Machine-learning estimates, not calculations

According to ML-r2SCAN+rVV10, Ag2F(01-11) [P-3m1]/Co(10-10) [P63/mmc] has a work of separation of 1.9 J/m². According to ML-r2SCAN+rVV10, P21/c Ba2Bi2O5(100) on C2/m AlNbO4(001) has a work of separation of 0.7 J/m². At the ML-r2SCAN+rVV10 level, Pm-3m YbHg(110) on I23 Bi12SiO20(110) (remark: this method failed a lab check: work of separation) shows a work of separation of 2.3 J/m². At the ML-r2SCAN+rVV10 level, Pm-3n W(111) on Fm-3m Rb2Te(111) (remark: this method failed a lab check: work of separation) shows a work of separation of 1 J/m². According to ML-r2SCAN+rVV10, P4/mbm V3B2(201) on Pnma Bi2S3(100) (remark: this method failed a lab check: work of separation) has a work of separation of 2.1 J/m². According to ML-r2SCAN+rVV10, P63/mmc AuSn(10-10) on Fm-3m Cu(110) has a work of separation of 2.2 J/m². According to ML-r2SCAN+rVV10, RuSi(110) [P213]/SrGa4O7(001) [C2/c] has a work of separation of 2 J/m². At the ML-r2SCAN+rVV10 level, Y2C3(100) [I-43d]/NaBr(100) [Fm-3m] (remark: this method failed a lab check: work of separation) shows a work of separation of 0.5 J/m².